Properties predicted by machine learning for real and hypothetical materials (not first-principles results):

## Ru₅Zn (space group Cmmm, #65)
ML-r2SCAN meta-GGA results
stiffness matrix element C11: 434 GPa

## Ti5NiPt4 (space group P4/mmm)
ML-r2SCAN meta-GGA results
stiffness matrix element C11: 365 GPa

## Ca₃Ga₄Mg₇ (space group C2/m, #12)
ML-r2SCAN meta-GGA results
stiffness matrix element C11: 75 GPa

## Sr4RhSi3 (space group Pmm2)
ML-r2SCAN meta-GGA results
stiffness matrix element C11: 75 GPa

## C₅Co₂La₄Ni (space group C2/m, #12)
ML-r2SCAN meta-GGA results
stiffness matrix element C11: 177 GPa

## Ag₃As₂KRb₂ (space group R-3m, #166)
ML-r2SCAN+rVV10 results
stiffness matrix element C11: 47 GPa

## Al₁₂BaPt₆ (space group Amm2, #38)
ML-r2SCAN meta-GGA results
stiffness matrix element C11: 203 GPa

## AsCr₂Se₆ (space group P-31m, #162)
ML-r2SCAN+rVV10 results
stiffness matrix element C11: 99 GPa

## PdSi₂Y₆ (space group P-62m, #189)
ML-r2SCAN meta-GGA results
stiffness matrix element C11: 105 GPa

## Ir₄Ti₄Y₃ (space group Pnnm, #58)
ML-r2SCAN meta-GGA results
stiffness matrix element C11: 199 GPa

## CuV₁₄Zr (space group P4/mmm, #123)
ML-r2SCAN meta-GGA results
stiffness matrix element C11: 205 GPa

## CNNaO (space group Pnma, #62)
ML-r2SCAN meta-GGA results
stiffness matrix element C11: 47 GPa

## ordered HfSe₀.₅S₁.₅ (space group C2, #5)
ML-r2SCAN+rVV10 results
stiffness matrix element C11: 88 GPa

## RaTaF7 (space group P21/m)
ML-r2SCAN meta-GGA results
stiffness matrix element C11: 67 GPa

## Al₅CuMg₂Si₃ (space group R-3m, #166)
ML-r2SCAN meta-GGA results
stiffness matrix element C11: 150 GPa

## V3GeH12Pt2 (space group P-6c2)
ML-r2SCAN meta-GGA results
stiffness matrix element C11: 131 GPa

## AlPr₅Pt₆Zn₈ (space group P3m1, #156)
ML-r2SCAN meta-GGA results
stiffness matrix element C11: 146 GPa

## La₃Mg₂Zn (space group P4/mmm, #123)
ML-r2SCAN meta-GGA results
stiffness matrix element C11: 50 GPa

## Ta6CTl (space group R-3)
ML-r2SCAN meta-GGA results
stiffness matrix element C11: 306 GPa

## Al₄Ga₂In (space group I4/mmm, #139)
ML-r2SCAN meta-GGA results
stiffness matrix element C11: 95 GPa

## B₂Ge₄Ir₉ (space group I-42m, #121)
ML-r2SCAN meta-GGA results
stiffness matrix element C11: 405 GPa

## Ir₂MnPt (space group P4/mmm, #123)
ML-r2SCAN meta-GGA results
stiffness matrix element C11: 424 GPa

## Ca3PtGa3Ge2 (space group C2/m)
ML-r2SCAN meta-GGA results
stiffness matrix element C11: 118 GPa

## Ba2SrSn2OTe6 (space group P-421m)
ML-r2SCAN meta-GGA results
stiffness matrix element C11: 45 GPa